Surrogate-model predictions

We ran estimated HSE06 on the (Cu_Hf + C_O) complex in o-hafnium dioxide (space group Pca21) (remark: shallow levels aren't counted) and found that its acceptor level (0/1-) below Ec is 2.37 eV. When the (W_Ga + Se_N) complex in gallium(III) nitride is calculated with ML-estimated HSE06 (remark: shallow levels aren't counted), the donor level (1+/0) below Ec is 0.06 eV.